Surrogate-model predictions

hexagonal Ta2GaC(0001)/cubic SrHg(100) was studied in ML-predicted r²SCAN+rVV10, where its separation work equals 2.7 J/m^2.

Within ML-predicted r²SCAN+rVV10, orthorhombic V3B4(001)/cubic HfO2(111) (remark: this method failed a lab check: work of separation) is found to have a separation work of 2.3 J/m^2.

Within ML-predicted r²SCAN+rVV10, hexagonal ScB2(11-20)/hexagonal Cd(0001) is found to have a separation work of 1.9 J/m^2.

hexagonal LaGa2(0001)/hexagonal AuSn(0001) was studied in ML-predicted r²SCAN+rVV10, where its separation work equals 3.1 J/m^2.

cubic TmAu(111)/hexagonal Mg(0001) was studied in ML-predicted r²SCAN+rVV10, where its separation work equals 1.8 J/m^2.

I4/mmm Ba2SnO4(001) on I41/amd Mg2NF(001) was studied in ML-predicted r²SCAN+rVV10, where its separation work equals 1.5 J/m^2.

Within ML-predicted r²SCAN+rVV10, cubic YH2(111)/hexagonal Nb2GaC(0001) is found to have a separation work of 2.6 J/m^2.

Within ML-predicted r²SCAN+rVV10, hexagonal V2GaC(0001)/tetragonal CuBSe2(110) (remark: this method failed a lab check: work of separation) is found to have a separation work of 2.8 J/m^2.